This document contains no calculations or measurements, only machine-learned estimates of what each named method would give. Some random noise has been added.

Surrogate r²SCAN predicts the work of separation (relaxed, with the impurity staying on whichever surface gives the lower energy) for the interface between V(110) and Y2O3(110) containing 10.1 atoms of hydrogen per square nanometre (remark: not checked against measurements) to be about 1.2 J m⁻².
Within surrogate r²SCAN+rVV10, the relaxed interfacial work of separation for the Au(111)/SrO(001) interface with 2.3 atoms/nm² of fluorine (remark: this method failed a lab check: a work of adhesion's change between two substrates) comes to 0.9 J m⁻².
The work of separation that surrogate r²SCAN+rVV10 assigns to the La(111)/TiN(001) junction incorporating chromium at 10.1 atoms per nm² (remark: this method has passed no lab check, and failed one on pairs that react) is 3.2 J m⁻².
Evaluating the work of adhesion (energy per area to part the interface into relaxed surfaces, leaving the impurity where the energy is lower) for Al(001) on Mg-ended KMgF3(001) with carbon impurities at 7.6e14 cm⁻² between them (remark: not checked against measurements) with surrogate r²SCAN gives 0.7 J m⁻².
For a system consisting of CuPd(110) on LaAlO3(10-14) with chlorine impurities at 1.1e15 cm⁻² where the two meet (remark: this method failed a lab check: a work of adhesion's change between two substrates), the surrogate r²SCAN+rVV10 film-substrate work of separation (including relaxation, with the impurity remaining on the surface where it is more stable) is about 1.0 J m⁻².
Density functional theory with surrogate r²SCAN+rVV10 puts the interfacial work of separation for the Sb(0001)-on-MoO2(010) interface carrying fluorine impurities at 4.7e14 cm⁻² (remark: this method has passed no lab check, and failed one on pairs that react) at 0.4 J m⁻².
In the case of a layer of Ga(010) on a substrate of corundum-type Al2O3(01-12) with 1.71 ML of oxygen sandwiched between them (remark: not checked against measurements), the interfacial work of separation from surrogate r²SCAN is 1.9 J m⁻².
Note on Sr(001) bonded to BaO-ended BaZrO3(001) with an amount of carbon equivalent to 1.81 ML in between (remark: this method failed a lab check: a work of adhesion's change between two substrates): film-substrate work of separation (including relaxation, with the impurity remaining on the surface where it is more stable) with surrogate r²SCAN+rVV10 is 0.5 J m⁻².
The surrogate r²SCAN prediction for the relaxed separation energy per unit area of the NiAl(110)/ε-TaN-type TaN(11-20) junction incorporating an amount of carbon equivalent to 0.28 ML (remark: not checked against measurements) is 1.59 J m⁻².
The relaxed interfacial work of separation obtained with surrogate r²SCAN for the interface between Sr(001) and ZrC(001) containing an amount of oxygen equivalent to 2.50 ML (remark: not checked against measurements) is 1.4 J m⁻².
For a film of Au(111) on TiO2-ended SrTiO3(001) with aluminum at a dose of 1.2e15 cm^-2 at the interface (remark: this method failed a lab check: a work of adhesion's change between two substrates), the surrogate r²SCAN+rVV10 interfacial work of separation is 1.3 J m⁻².
Method: surrogate r²SCAN+rVV10; property: work of separation after relaxation; structure: the Rh(111)/MoN(10-11) junction incorporating 3.1e14 atoms/cm² of carbon (remark: this method has passed no lab check, and failed one on pairs that react); value: about 3.4 J m⁻².
We report the surrogate r²SCAN+rVV10 film-substrate work of separation (including relaxation, with the impurity remaining on the surface where it is more stable) for Cu(001) on MgF2(110) with hydrogen at a dose of 5.1e14 cm^-2 trapped beneath the film (remark: this method failed a lab check: a work of adhesion's change between two substrates) as 0.6 J m⁻².
For Rh(001) on SnO2(110) with nitrogen at 0.62 monolayer coverage between them (remark: this method failed a lab check: a work of adhesion's change between two substrates), the work of separation (relaxed, with the impurity staying on whichever surface gives the lower energy) at the surrogate r²SCAN+rVV10 level of theory is 1.0 J m⁻².
The surrogate r²SCAN+rVV10 data give the interfacial work of separation (both surfaces relaxed, impurity retained by the one that binds it more strongly) for Zn(0001) on corundum-type Al2O3(0001) with chlorine at an areal density of 8.9 nm^-2 trapped beneath the film (remark: this method failed a lab check: a work of adhesion's change between two substrates) as 0.96 J m⁻².
In this work, the relaxed work of adhesion for 4H-type SiC(11-20) covered first with oxygen at a coverage of 1.08 ML and then with Sn(100) (remark: this method failed its lab check) at the surrogate r²SCAN+rVV10 level is about 2.73 J m⁻².
For a system consisting of the interface between Ni(001) and YF3(111) containing oxygen at 0.11 monolayer coverage (remark: not checked against measurements), the surrogate r²SCAN interfacial work of separation (both surfaces relaxed, impurity retained by the one that binds it more strongly) is 0.7 J m⁻².
